Estimates, from a fitted model

Columns: ML-estimated bandgap [eV]; ML-estimated thermal conductivity [W/m·K]; ML-estimated electronic permittivity; ML-estimated maximum zone-centre phonon frequency [cm-1]
tetragonal FeAl2S4 (iron thioaluminate) (I-4, no. 82), 2.29, 2.9, 5.3, 492
RbScP2O7, 6.10, 2.6, 2.64, 1198
Ca0.9Fe0.1La2S4, 2.11, 1.2, 6.5, 332
Si2S3Ba, 2.65, 1.5, 5.7, 518
Sr2Bi0.4Lu1.6O5, 3.80, 1.3, 4.05, 666
Cu3Te2Au, 0.61, 0.9, 15.3, 199
Zn3Ge1.28Bi1.72Se8, 1.46, 0.67, 9.1, 279
TbAgSe2, 1.69, 0.9, 7.5, 188
Ga(ClO3)3, 6.68, 2.2, 2.80, 1129
NiAsO3, 3.40, 5.3, 3.94, 825
AlF1.572N1.048O0.49H0.49, 5.36, 4.0, 2.38, 2370
ZrSe1.92Te0.08, 0.95, 4.3, 10.3, 254
GaCdAlS4, 3.70, 1.9, 4.93, 436
CdYBrO2, 3.88, 3.3, 4.00, 570
BaCdTe2, 1.80, 0.74, 7.5, 153
orthorhombic BiO0.06S0.94Cl (Pnma, no. 62), 1.89, 0.8, 7.8, 368
NbCu2AgSe4, 2.08, 2.0, 6.1, 307
CrSmCl2O6, 2.70, 1.8, 3.31, 1093
Sb3AlSn2Se8, 1.00, 0.58, 15.8, 297
AgCoSe2, 0.42, 4.4, 13.9, 267
Er2Sb5F21, 5.19, 0.77, 2.57, 597
Bi6.3Y0.7O5F11, 4.15, 0.8, 3.83, 621
CsYSe1.6S0.4O6, 5.10, 1.2, 2.92, 998
Ba3Er2P4Se16, 2.17, 0.73, 5.9, 444